Machine-learning estimates, not calculations

orthorhombic cesium lead bromide (010) covered by L21 Co2FeSi(110)
functional: ML-r2SCAN+rVV10
remark: this method failed a lab check: work of separation
work of separation: 1 J/m²

tetragonal TaRu(110) covered by hexagonal yttrium disilicide (10-10)
functional: ML-r2SCAN+rVV10
work of separation: 3.52 J/m²